Machine-learning estimates for real and hypothetical materials

[ML-r2SCAN] Y4Sc8TlSi2S7 (P-62m, no. 189): mean interband ε″ (800–2500 nm) = 23.5
[ML-DD-RSH-CAM] Mo2O4(P2O7) (Pnma, no. 62), substitutional N on the O site (N_O) (remark: further charges may be stable): charge-state transition level (0/+1) under the CBM = 3.74 eV
[ML-r2SCAN+rVV10] amorphous Hf95Mg5 oxide (remark: a learned potential made the glass): average cation coordination number = 6.37
[ML-r2SCAN] Ca2MgGa3Pd14Ru2 (C2/m, no. 12): mean interband ε″ (800–2500 nm) = 47.0
[ML-r2SCAN] Sr2RhPd3Si4 (P-4m2): ħω of the lowest plasmon = 14.9 eV
[ML-r2SCAN] Rb8Nb6O19 (I4/m, no. 87): ab-plane effective electron mass = 2.00 m_e
[ML-r2SCAN] Cr3ZrIn2C2 (P4/mnc): lowest unscreened intraband plasma energy over electric-field directions = 1.15 eV
[ML-r2SCAN] Lu4RhAu3 (Pmm2, no. 25): bulk/shear modulus ratio = 3.64